A fitted model's guesses for possibly hypothetical materials

Formula & Symmetry & Method & Interband ε2 (1.5 eV) \\
\hline
SrCa2Ni4 & No. 25 & ML-r²SCAN & 17 \\
Ba2Ru7Ge & No. 115 & ML-r²SCAN & 29 \\
Ba5In2As & No. 140 & ML-r²SCAN & 13 \\
Ti2Co3Mo & R-3m & ML-r²SCAN & 39 \\
Tm2Zn18Cu3 & No. 81 & ML-r²SCAN & 32 \\
Nd2Rh2Al & C2/c & ML-r²SCAN & 26 \\
Zr3RuGa3Ge2 & No. 189 & ML-r²SCAN & 23 \\
ThSbS & P4/nmm & ML-r2SCAN+rVV10 & 6.1 \\
BaAg9BiRu & No. 12 & ML-r²SCAN & 26 \\
Sr2Pt3TeSn4 & No. 115 & ML-r²SCAN & 20 \\
Mo3Sb2 & No. 167 & ML-r²SCAN & 25 \\
Ba2NiBi5 & I4mm & ML-r2SCAN+rVV10 & 21 \\
Mn3Co2Ge5 & P3m1 & ML-r²SCAN & 24 \\
MgAl6Ru2Pt6Rh5 & No. 123 & ML-r²SCAN & 32 \\
La2ZnInSe5 & No. 36 & ML-r2SCAN+rVV10 & 2.0 \\
Hf2Sc8Zn23Pd3Pt10 & No. 8 & ML-r²SCAN & 26 \\
Ta3Nb3MoW5 & No. 62 & ML-r²SCAN & 23 \\
P2Au6Sn & No. 12 & ML-r²SCAN & 27 \\
GeGa2 & No. 74 & ML-r²SCAN & 49 \\
La3YIn4Cu12 & P3m1 & ML-r²SCAN & 26 \\
BiZnS2 & R-3m & ML-r2SCAN+rVV10 & 2.2 \\
ScAgNiIr & F-43m & ML-r²SCAN & 27 \\
V3Fe8Co3RePd & P4/nmm & ML-r²SCAN & 33 \\
Al6GaCo2AgAu & P-6m2 & ML-r²SCAN & 25 \\